Crystal	Symmetry	System	Method	Remark	Defect formation energy at mid-gap [eV]
tetragonal Ca2SiSnSb2P2	I-4	P-site vacancy (V_P), in the growth that favours it most	ML-r²SCAN+rVV10 with HSE06 band edges	further charges may be stable	1.47